Approximate values from a learned model for possibly hypothetical materials.

We ran ML-r2SCAN on a Mn2NiPtAlGe(11-2) slab (P21/m, monoclinic) and found that its E_surf is 1.3 J/m^2.
We ran ML-r2SCAN on AgCdYSe3 (R3m, rhombohedral) and found that its predicted band gap Eg is 1.6 eV.
When ScSb on c-BN(110) is calculated with ML-r2SCAN, the interfacial energy γ is 2.7 J/m^2.
When glassy Si0.58Al0.32Y0.1Ox is calculated with ML-r2SCAN (remark: a learned potential made the glass), the formation energy per atom is -3.1 eV/atom.